Estimated by a model fitted to DFT

Task: estimate the ML-DFT-HSE06 result for the Na interstitial paired with a Si atom occupying a Hf lattice site in m-hafnium oxide (remark: shallow levels aren't counted).
Answer: (+/0) defect level above the top of the valence band 4.51 eV

Task: estimate the ML-predicted DFT-HSE06 result for the Cl interstitial paired with a Sc substitutional in diamond cubic silicon (space group Fd3̄m).
Answer: binding energy of the complex for Sc_Si⁺ + Clᵢ⁺ ⇌ (Sc_Si–Clᵢ)²⁺ (positive if bound) 1.03 eV